Learned estimates of DFT results (not calculations)

Formula  Symmetry  Case  Theory  Remark  Result
Ba2Y(NO3)2F3  Pbcn, #60  fluorine vacancy  ML-r2SCAN with HSE06 band edges  further charges may be stable  trap level Et − Ev (+/0) 3.96 eV
Mg3TiSe5  C2/c, #15  -  ML-r2SCAN+rVV10  -  incompressibility 63 GPa
Mn12Al10V3Cu11Te40  P-42m, #111  bismuth incorporated on the tellurium sublattice  ML-DFT-HSE06  further charges may be stable  trap level Et − Ev (0/-) 0.42 eV
SmBi2O4Br  P4/mmm  (111) surface, from the bulk band edges  ML-DFT-r2SCAN  4f levels left out  ionization energy 5.89 eV
Al2TeSe2  C2/m, #12  at 300 K  ML-r2SCAN+rVV10  -  isotope-pure lattice thermal conductivity (LTC) 2.98 W/(m·K)
Zn2OSe  P4/nmm, #129  (0 0 1) surface plane, from the bulk band edges  ML-DFT-HSE06  -  ionization energy 5.89 eV
iridium(111) on top of lithium metasilicate-type lithium metasilicate (100)  -  -  ML-r2SCAN+rVV10 with HSE06 band edges  -  electron barrier height 4.31 eV
palladium(111)–1L antimony telluride interface  -  -  ML-r2SCAN+rVV10  -  work per unit area to rigidly separate the interface 1.89 J/m^2
a-Ta26.7Pb3.3O70  -  -  ML-r2SCAN+rVV10  a learned potential made the glass  formation energy relative to the pure elements -2.92 eV per atom
Ir on SiGe(001)  -  -  ML-r2SCAN with HSE06 band edges  this method failed a lab check  electron barrier height 0.80 eV
silver thioarsenate (010) (Pmn21) covered by LaMg3(100) (Fm-3m)  -  -  ML-r2SCAN+rVV10 with HSE06 band edges  this method failed a lab check  electron barrier height 0.47 eV
Gd16Ga8O35  P1  -  ML-DFT-r2SCAN  -  electron effective mass m* 1.47 m₀
MnMo/amorphous hafnium oxide stack  -  -  ML-DFT-r2SCAN  a learned potential made the glass; this method failed a lab check  effective work function (EWF) 3.92 eV
CaMg3(BO3)4  C2  -  ML-r2SCAN+U  -  effective mass of holes 9.0 m₀
Ti11SnN11  P4/mmm  -  ML-DFT-r2SCAN  without LO-TO splitting  highest-frequency Γ mode without LO–TO splitting 645 cm⁻¹
PrFe3(BO3)4  R32, #155  (10-14) surface plane  ML-RPBE  -  H adsorption energy (RPBE) -0.62 eV
Ca3AsP  P21/c, #14  -  ML-r2SCAN+rVV10  -  electron effective mass m* 0.73 m₀
BaPd4Ag8  I4/mmm, #139  -  ML-DFT-r2SCAN  -  resistivity ρ at 300 K 7.9 micro-ohm cm
amorphous erbium disilicate gate dielectric on 1L tungsten diselenide  -  -  ML-r2SCAN with hybrid band edges  a learned potential made the glass; this method failed a lab check; 4f levels left out  conduction band discontinuity ΔEc (positive if higher in Er2Si2O7) 2.08 eV
Li2Cu2O(SO4)2  P42, #77  (1 0 0) surface plane, from the bulk band edges  ML-DFT-HSE06  -  ionization energy 8.39 eV
a-GeTeSe (atomic ratio Ge:Te:Se = 7:30:63)  -  -  ML-r2SCAN with HSE06's shift  a learned potential made the glass; this method failed a lab check  predicted optical band gap (Tauc) 0.97 eV
ruthenium(10-11)–1L tungsten diselenide interface  -  -  ML-r2SCAN+rVV10  -  work per unit area to rigidly separate the interface 1.33 J/m^2
(Cs,Na)Ox-inserted amorphous SiO2/HfO2 (inserted cations: 50% Cs, 50% Na)  -  -  ML-DFT-r2SCAN  a learned potential made the glass; this method failed a lab check; the HfO2 is largely crystalline  Vt shift -2.055 V
Mg5Ni5Al8Ir24  Amm2  -  ML-DFT-r2SCAN  -  incompressibility 239 GPa
SrYAsS  R3m, #160  (11-20) surface plane, from the bulk band edges  ML-DFT-HSE06  -  ionization energy 4.02 eV
Sr3Fe2Re2O12  C2  -  ML-r2SCAN+U  -  shear modulus 60 GPa
FeWSi amorphous alloy (atomic ratio Fe:W:Si = 61:23:16)  -  -  ML-DFT-r2SCAN  a learned potential made the glass  dens. 10.56 g/cc
LuYAl2O6  Pmn21, #31  (0 1 0) surface plane  ML-DFT-r2SCAN  -  ionization energy 6.40 eV
Ti(0001) on WB(110) (α-MoB structure)  -  -  ML-r2SCAN+rVV10  this method failed a lab check  work of separation (WoS) 5.03 J/m^2
amorphous samarium oxide gate dielectric on 4H-SiC  -  -  ML-r2SCAN with hybrid band edges  a learned potential made the glass; this method failed a lab check; 4f levels left out  conduction band discontinuity ΔEc (positive if higher in Sm2O3) -0.41 eV
K2Ba4As2Se5S5  R3m  -  ML-r2SCAN+rVV10  without LO-TO splitting  highest-frequency Γ mode without LO–TO splitting 386 cm⁻¹
Sr2CuIn3  P-6m2, #187  (10-10) surface plane  an ML model of the study of adsorption in HSE06+D4 (starting from r2SCAN's structures)  -  H2O adsorption energy (HSE06+D4) -0.83 eV